Estimated by a model fitted to DFT

At the ML-predicted HSE06 level, a nearest-neighbor pair of Y on the Ga site and Mg in place of one Ga atom in wurtzite GaN shows a binding energy (positive if they attract) (Fermi level at the valence band's top) of 0.08 eV. According to estimated HSE06, a single Hf vacancy and Ba at a site normally held by Zr on neighbouring sites in Hf0.5Zr0.5O2 in hafnia's polar orthorhombic form, with Hf and Zr in alternate (001) planes has a complex binding energy, Ba_Zr(0) + v_Hf(-1) → Ba_Zr–v_Hf(-1) of 2.31 eV. According to ML-estimated HSE06, Li at an interstitial site with an interstitial Mn atom as its nearest neighbour in monoclinic HfO2 has an association energy for Li_i(0) + Mn_i(-1) → Li_i–Mn_i(-1) of 0.54 eV. At the estimated HSE06 level, a nearest-neighbor pair of a tin atom occupying a carbon site and arsenic in place of one silicon atom in 4H-SiC (P63mc) (remark: shallow levels aren't counted) shows a ε(+2/+1) − E_V of 0.18 eV.